| Crystal | Space group | Method | R at λ = 650 nm [%] |
|---|---|---|---|
| Zr7Pt2Sn2 | Imm2 | ML-r2SCAN | 53 |
| tetragonal NbRu4Sc3 | I4/mmm, no. 139 | ML-r2SCAN | 52 |
| monoclinic Fe5Mn3P12Ru9Y6 | C2/c, no. 15 | ML-r2SCAN | 51 |
| orthorhombic SnSr2Th7 | Immm, no. 71 | ML-r2SCAN | 65 |
| tetragonal AuGa2Y5 | I4/mcm, no. 140 | ML-r2SCAN | 61 |
| β-Pt2Si | - | ML-r2SCAN | 56 |
| tetragonal In2La3Mg | P4/mmm, no. 123 | ML-r2SCAN | 59 |
| orthorhombic In3Sn2Te2 | Immm, no. 71 | ML-r2SCAN+rVV10 | 64 |
| TaTiPAu | C2 | ML-r2SCAN | 53 |
| orthorhombic AlCo16La2Mg4Ni13Te | Amm2, no. 38 | ML-r2SCAN | 62 |
| tetragonal Co2FeGa2Ir2Ta | P-4m2, no. 115 | ML-r2SCAN | 50 |
| tetragonal Bi2InLa | P4/mmm, no. 123 | ML-r2SCAN+rVV10 | 69 |
| Mn2MoCr | P4/mmm | ML-r2SCAN | 54 |
| tetragonal Mo2O7Si | P4/mbm, no. 127 | ML-r2SCAN | 26 |
| trigonal AlRhTi | P-3m1, no. 164 | ML-r2SCAN | 57 |
| cubic Ho5Ti24 | I-43m, no. 217 | ML-r2SCAN | 58 |
| cubic GaLaSn | F-43m, no. 216 | ML-r2SCAN | 55 |
| hexagonal Rh2SrY3 | P6/mmm, no. 191 | ML-r2SCAN | 49 |
| Tm3Zr2TiN6 | C2/m | ML-r2SCAN | 66 |
| LaPtAu2Si | I4mm | ML-r2SCAN | 58 |
| hexagonal As3Ca2Pd6 | P-62m, no. 189 | ML-r2SCAN | 54 |
| monoclinic Ba2GaPd6Sn | C2/m, no. 12 | ML-r2SCAN | 50 |
| tetragonal AuTi8 | I4/mmm, no. 139 | ML-r2SCAN | 58 |
| orthorhombic Au2IrLa5 | Pbam, no. 55 | ML-r2SCAN | 63 |